Values estimated by a neural network for real and hypothetical materials (not calculations):

triclinic C22H26Br2N6Pd (P-1)
functional: ML-r2SCAN+rVV10 shifted to the HSE06 gap
ideal solar cell efficiency η (thickness L = 0.5 μm, direct absorption): 0.1 %